Estimates, from a fitted model

Columns: ML-estimated volume per atom [Å³]; ML-estimated highest zone-centre phonon frequency [wavenumbers]
Dy<sub>2</sub>H<sub>6</sub>O<sub>12</sub>Se<sub>3</sub>, 11.83 2057
AsCoHO<sub>5</sub>Sr, 12.08 1750
C222 As0.2P1.8H0.94, 17.94 1840
K<sub>1.9</sub>Rb<sub>0.1</sub>TcF<sub>6</sub>, 15.10 620
Co<sub>5</sub>SnTi<sub>2</sub>, 12.87 290
Mn<sub>0.2</sub>Zr<sub>0.8</sub>S<sub>2</sub>, 21.8 372
Bi<sub>0.9</sub>La<sub>0.1</sub>GeSbO<sub>6</sub>, 12.85 778
La<sub>3</sub>O<sub>8</sub>Ti, 14.46 768
I4/mmm Ca2Au, 30.0 177
I4/mmm Ba<sub>4</sub>Ge<sub>3</sub>O<sub>10</sub>, 17.22 827
Pd<sub>14</sub>Si<sub>5</sub>Y<sub>2</sub>, 15.26 359
P<sub>7</sub>Re<sub>3</sub>, 14.59 532
Fe<sub>2</sub>Ni<sub>2</sub>O<sub>5</sub>, 10.10 621
Mo<sub>16</sub>O<sub>64</sub>Zn<sub>33</sub>, 11.38 732
AlBi2S2BrCl4, 26.7 447
H16Ru3C6Br6O14, 13.28 3488